Estimated by a model fitted to DFT

1. SiC in P6₃mc, No. 186, V_Si-mediated Sn_Si diffusion, 4H, 1- charge state: estimated DFT-r2SCAN migration barrier 3.7 eV
2. TaLiO₃ in R3c, No. 161, V_O-mediated S_O diffusion, rhombohedral, 2+ charge state: ML-estimated DFT-r2SCAN migration barrier 2.04 eV
3. ZnTe in F-43m, No. 216, V_Te-mediated As_Te diffusion, zinc-blende, 1+ charge state: ML-DFT-r2SCAN migration barrier 1.56 eV
4. TiO₂ in P4₂/mnm, No. 136, interstitial Ta diffusion, rutile, 2+ charge state: ML-predicted DFT-HSE06 migration barrier 1.95 eV